Surrogate-model predictions

formula & theory & remark & interfacial work of separation [J/m2] \\
\hline
Fe2P-type Pd$_{2}$Si (0001)/tetragonal La$_{2}$Pd$_{2}$O$_{5}$ (110) & ML-r²SCAN+rVV10 & this method failed a lab check: work of separation & 1.71 \\
tetragonal ZrS (001)/cubic Fe$_{3}$O$_{4}$ (100) & ML-r²SCAN+rVV10 & - & 1.04 \\
Hf (0001)/MgCO$_{3}$ (10$\bar{1}$4) stack & ML-r²SCAN+rVV10 & this method failed a lab check: a work of adhesion's change between two substrates & 0.91 \\
hexagonal CuS (0001)/cubic ZrRu (110) & ML-r²SCAN+rVV10 & - & 3.69 \\
orthorhombic NiGe (101)/tetragonal MnPd (110) & ML-r²SCAN+rVV10 & - & 2.93 \\
cubic CoAl$_{2}$O$_{4}$ (100)/tetragonal Si$_{3}$Ge (110) [diamond structure (100)] & ML-r²SCAN+rVV10 & - & 2.69 \\
hexagonal Hf$_{5}$Si$_{3}$ (10$\bar{1}$0)/tetragonal Pt$_{2}$Si (112) & ML-r²SCAN+rVV10 & - & 4.1 \\
fluorite-type RaF$_{2}$ (111)/cubic ZnS (110) & ML-r²SCAN+rVV10 & - & 0.8 \\
cubic BP (110)/SnSe (100) [Pnma] & ML-r²SCAN+rVV10 & - & 0.8 \\
Pnma CaTiO3(010) on I41/a CaMoO4(001) & ML-r²SCAN+rVV10 & - & 1.42 \\
face-centered cubic Au (100)/rhombohedral KErS$_{2}$ (0001) & ML-r²SCAN+rVV10 & this method failed a lab check: work of separation & 0.42 \\
hexagonal Hf$_{5}$Si$_{3}$ (10$\bar{1}$0)/hexagonal TiB$_{2}$ (0001) & ML-r²SCAN+rVV10 & - & 5.54 \\